Properties predicted by machine learning for possibly hypothetical materials:

[ML-r2SCAN] Li₂PdSnS₄ (space group I-42m): largest longitudinal piezoelectric voltage constant = 58 mV m/N
[ML-r2SCAN] CaMg3Si4O12 (space group C2): largest longitudinal piezoelectric voltage constant = 29 mV m/N
[ML-r²SCAN+rVV10 and r²SCAN] Al₄Sb₃As (space group P-43m): largest longitudinal piezoelectric voltage constant = 12 mV m/N
[ML-r2SCAN] KCaAs₃O₉ (space group P-6c2): largest longitudinal piezoelectric voltage constant = 14 mV m/N
[ML-r2SCAN] TlV₃Ag₂O₉ (space group R3c): largest longitudinal piezoelectric voltage constant = 125 mV m/N
[ML-r2SCAN] YZn₂NbN₄ (space group Pmn2₁): largest longitudinal piezoelectric voltage constant = 59 mV m/N
[ML-r²SCAN and HSE06] Sb₂TeSe₂ (space group R3m): largest longitudinal piezoelectric voltage constant = 75 mV m/N
[ML-r²SCAN+rVV10 and r²SCAN] SnGeTe₄ (space group P-42c): largest longitudinal piezoelectric voltage constant = 51 mV m/N
[ML-r2SCAN] Sc₃Tl₉Te₄Se₆S₂ (space group Cmm2): largest longitudinal piezoelectric voltage constant = 71 mV m/N
[ML-r2SCAN] MgBeSi₂As₄ (space group I-4): largest longitudinal piezoelectric voltage constant = 6 mV m/N
[ML-r²SCAN+rVV10 and r²SCAN] MoOS (space group P21): largest longitudinal piezoelectric voltage constant = 38 mV m/N
[ML-r2SCAN] LuCo₂VN₄ (space group Pmn2₁): largest longitudinal piezoelectric voltage constant = 43 mV m/N
[ML-r2SCAN] Bi₄Pt₃S₆O₆ (space group Pm): largest longitudinal piezoelectric voltage constant = 69 mV m/N
[ML-r2SCAN] Ba₂SiS₄ (space group Ama2): largest longitudinal piezoelectric voltage constant = 146 mV m/N
[ML-r²SCAN+rVV10 and r²SCAN] Sr2MgBiAs (space group Cmc21): largest longitudinal piezoelectric voltage constant = 90 mV m/N
[ML-r²SCAN+rVV10 and r²SCAN] CaSe₃ (space group P-42₁m): largest longitudinal piezoelectric voltage constant = 48 mV m/N
[ML-r²SCAN+rVV10 and r²SCAN] TbAgSe2 (space group P-421m): largest longitudinal piezoelectric voltage constant = 20 mV m/N
[ML-r2SCAN] MgZnGe2As4 (space group I-4): largest longitudinal piezoelectric voltage constant = 5 mV m/N
[ML-r2SCAN] PmSc(TaO₄)₂ (space group I-4m2): largest longitudinal piezoelectric voltage constant = 12 mV m/N
[ML-r²SCAN+rVV10 and r²SCAN] Mg₄Se₃S (space group Pmn2₁): largest longitudinal piezoelectric voltage constant = 156 mV m/N
[ML-r2SCAN] CaAu₂Cl₈ (space group I422): largest longitudinal piezoelectric voltage constant = 9 mV m/N
[ML-r²SCAN+U and HSE06] NiMgO₃ (space group R3): largest longitudinal piezoelectric voltage constant = 14 mV m/N
[ML-r²SCAN+U and HSE06] MnYAsO₆ (space group P4₂nm): largest longitudinal piezoelectric voltage constant = 19 mV m/N
[ML-r2SCAN] Zn₂SiO₄ (space group I-42m): largest longitudinal piezoelectric voltage constant = 78 mV m/N
[ML-r²SCAN+rVV10 and r²SCAN] Sr2CaBi2 (space group Cmc21): largest longitudinal piezoelectric voltage constant = 143 mV m/N
[ML-r2SCAN] TlIr₆PdS₉ (space group Pca2₁): largest longitudinal piezoelectric voltage constant = 15 mV m/N
[ML-r2SCAN] Ba3Bi4O9 (space group R32): largest longitudinal piezoelectric voltage constant = 30 mV m/N
[ML-r2SCAN] YGdO₃ (space group P6₃cm): largest longitudinal piezoelectric voltage constant = 6 mV m/N
[ML-r2SCAN] YNb₃O₉ (space group C2): largest longitudinal piezoelectric voltage constant = 92 mV m/N
[ML-r²SCAN+rVV10 and r²SCAN] NRb₄Be₂(BO₃)F₂ (space group R3): largest longitudinal piezoelectric voltage constant = 42 mV m/N
[ML-r²SCAN+U and HSE06] ZnCoCr4O8 (space group Ima2): largest longitudinal piezoelectric voltage constant = 6 mV m/N
[ML-r2SCAN] Cu₂GeSnS₄ (space group I-42m): largest longitudinal piezoelectric voltage constant = 41 mV m/N